README: all listed values are machine-learned estimates of what the stated method would give and should not be cited as calculations or measurements. Some random noise has been added.

Checked the ML-predicted r2SCAN energy of segregation (dopant at the optimal interface site minus dopant in the semiconductor) for Zn at an interstitial site placed at the amorphous Ti0.8Si0.2O2-on-SiGe(001) interface (remark: an idealized interface; a learned potential made the glass) and got -2.32 eV.
Modelling the Li interstitial at an interface site in the Nb2Se3/Si(110) stack (remark: an idealized interface) with ML-predicted r2SCAN, one finds that the solute segregation energy (energy with the dopant at its preferred interface site less that with it in the semiconductor) is -1.6 eV.
Density functional theory with ML-predicted r2SCAN puts the dopant segregation energy (best interface site relative to the semiconductor interior, negative if the interface is preferred) for the Mg (hcp)/Si(110) interface with an extra Au atom between lattice sites (remark: an idealized interface) at -3.5 eV.
We consider substitutional P on the Si site at the boundary between SiGe(001) and a film of PtSn4 (remark: an idealized interface), for which the ML-predicted r2SCAN dopant segregation energy (positive if the dopant prefers the semiconductor interior to every interface site) is -1.2 eV.
The ML-predicted r2SCAN number for the bulk-to-interface segregation energy of substitutional Sb on the Si site at the boundary between Si(110) and a film of ZrVSi (relaxed from COD 9008332) (remark: an idealized interface) is -0.2 eV.
Checked the ML-predicted r2SCAN minimum segregation energy (interface minus semiconductor interior, at the most favourable site) for the Hf (hcp)/Si(001) heterointerface hosting interstitial Ni (remark: an idealized interface) and got about -1.7 eV.
The interface segregation energy (referenced to the dopant inside the semiconductor, negative if the best interface site attracts it) obtained with ML-predicted r2SCAN for Ge at a site normally held by Si at an interface site in the Pd5B2/Si(111) stack (remark: an idealized interface) is about -0.15 eV.
For the Zr2Si (relaxed from COD 2310931)/Ge(111) heterointerface hosting interstitial Pd (remark: an idealized interface), the segregation energy per atom (most stable interface position minus a position inside the semiconductor) at the ML-predicted r2SCAN level of theory is -2.86 eV.
What does ML-predicted r2SCAN give for the dopant segregation energy (positive if the dopant prefers the semiconductor interior to every interface site) of As on a host lattice site at the Si(110) face beneath a layer of Pd (fcc) (remark: an idealized interface)? -1.1 eV.
